Machine-learning estimates for real and hypothetical materials (not calculations)

We ran ML-r²SCAN+rVV10 on C₉H₁₄Cl₂OTi (space group P2₁) and found that its predicted energy gap is 2.74 eV.
When cubic FeNi₃(110) deposited on orthorhombic perovskite NaMgF₃(010) is calculated with ML-r²SCAN+rVV10 with HSE06 band edges (remark: this method failed a lab check), the n-type Schottky barrier height is 3.15 eV.
When the Ca₂N/ZnO(0001) interface is calculated with ML-r²SCAN with HSE06 band edges (remark: this method failed a lab check), the n-type Schottky barrier height is -0.43 eV.
We ran ML-DFT (r2SCAN) on SnAlF₇ (101̄0) (space group P3₁21) and found that its VBM depth below vacuum is 10.27 eV.
When RhFeAlTi₃Zr (space group P4/mmm) is calculated with ML-DFT (r2SCAN), the rigidity modulus is 67 GPa.
We ran ML-r²SCAN with HSE06's shift on a-In₂₁Ge₁₁Se₅₀S₁₈ (remark: a learned potential made the glass; this method failed a lab check) and found that its predicted Tauc bandgap E_g is 1.66 eV.
We ran ML-r²SCAN+rVV10 on C7H10F6O4 (space group C2/c) and found that its electron effective mass m* is 3.9 mₑ.
We ran ML-r²SCAN with HSE06 band edges on Zr_Bi in BiB₃F₁₂ (space group P6₃/m) (remark: further charges may be stable) and found that its transition level ε(+/0) measured from the VBM is 5.76 eV.
We ran ML-r²SCAN+rVV10 on BL VBr₂ (remark: this method failed a lab check) and found that its ideal work of separation is 0.205 J/m^2.
We ran ML-r²SCAN with HSE06's shift on a-Ge₀.₅₇B₀.₂₉Ba₀.₁₄O₀.₅₅₈N₀.₇₇₁ (remark: a learned potential made the glass; this method failed a lab check) and found that its predicted Tauc bandgap E_g is 3.50 eV.
When amorphous 39.8Ga₂O₃–37.5SnO₂–16.4In₂O₃–6.2ZnO (mol%) is calculated with ML-r²SCAN+rVV10 (remark: a learned potential made the glass), the density ρ is 6.04 g/cm³.
We ran ML-r²SCAN+rVV10 on the (210) surface of Y3SrGa (space group Pm-3m) and found that its WF is 3.00 eV.
We ran ML-RPBE on GaLaO₂ (101̄0) (space group P6₃/mmc) and found that its ΔE_N (RPBE) is 0.60 eV.
When the BaTiO₃/NaSbO₃ interface, (001) orientation, at the in-plane lattice constant of SrTiO₃ is calculated with an ML model of a dielectric-dependent hybrid + SOC (remark: this method failed a lab check), the electron barrier from the first layer into the second layer is -1.00 eV.
We ran an ML model of the study of adsorption in HSE06 (starting from r²SCAN's structures) on OsTaB (101) (space group Pmma) and found that its adsorption energy E_ads of CO calculated with the HSE06 hybrid functional is -2.44 eV.
We ran ML-DFT (r2SCAN) on Sc₃RbF₁₀ (space group P222) (remark: without LO-TO splitting) and found that its highest optical phonon frequency at Γ is 606 cm^-1.